A fitted model's guesses for materials that may not exist:

When Mg8NiPd2 [C2/m] is calculated with ML-DFT-r2SCAN, the daylight transmission at 10 nm thickness is 26.5 %.

When Au2Al7 [I4/mmm, No. 139] is calculated with ML-DFT-r2SCAN, the daylight transmission at 10 nm thickness is 12.3 %.